Estimated by a model fitted to DFT

ZnS, 0 state of mobile interstitial Te, zinc-blende by ML-estimated HSE06 => hopping barrier for long-range diffusion 0.72 eV
ZnSe in F-43m, migration of interstitial Sn, zinc-blende, charge 0 by ML-predicted HSE06 => diffusion barrier 0.83 eV
monoclinic ZrO2, 0 state of the Fe_Zr-V_Zr pair by surrogate r2SCAN => kinetic barrier to long-range diffusion 2.98 eV
HfO2 in P21/c, interstitial N atoms with charge +3, monoclinic by ML-r2SCAN => migration barrier 1.87 eV
3C-SiC, Sr_C with a neighbouring V_C [-2] by ML-HSE06 => migration barrier 4.94 eV
TiSi2, Zr_Si-V_Si pair, C54 by ML-estimated r2SCAN => migration barrier 1.6 eV
θ-Al2O3, Re in interstitial configuration [0] by ML-predicted r2SCAN => rate-limiting migration barrier 0.5 eV
ZnTe, substitutional Se on the Te sublattice diffusing with a Te vacancy [+2], zinc-blende by estimated r2SCAN => migration barrier 1.48 eV